## rhombohedral cobalt tin sulfide (Co2Sn3S3) (R-3, no. 148)
ML-r²SCAN results
energy spacing of the two uppermost valence bands: 0.639 eV